According to ML-r2SCAN+rVV10, a-Si0.53Ta0.47Ox (remark: a learned potential made the glass) has a Young's modulus E of 73 GPa.
At the ML-r2SCAN+rVV10 level, a-Ca0.53P0.47Ox (remark: a learned potential made the glass) shows a Young's modulus E of 60 GPa.
At the ML-r2SCAN+rVV10 level, amorphous Ge24Si8Te44Se24 (remark: a learned potential made the glass) shows a Young's modulus E of 18.7 GPa.
At the ML-r2SCAN+rVV10 level, a-Ta0.61Hf0.16Nb0.13Al0.1Ox (remark: a learned potential made the glass) shows a Young's modulus E of 96 GPa.
At the ML-r2SCAN+rVV10 level, a-Si0.56Al0.27Ti0.17Ox (remark: a learned potential made the glass) shows a Young's modulus E of 77 GPa.
According to ML-r2SCAN+rVV10, a-Ca0.51Hf0.29Ti0.2Ox (remark: a learned potential made the glass) has a Young's modulus E of 97 GPa.
At the ML-r2SCAN+rVV10 level, a-Si0.5Ca0.26B0.24Ox (remark: a learned potential made the glass) shows a Young's modulus E of 59 GPa.
At the ML-r2SCAN level, Zr–Ir metallic glass (72 at.% Zr and 28 at.% Ir) (remark: a learned potential made the glass; the modulus is about 15% above a fully relaxed glass's) shows a Young's modulus E of 85 GPa.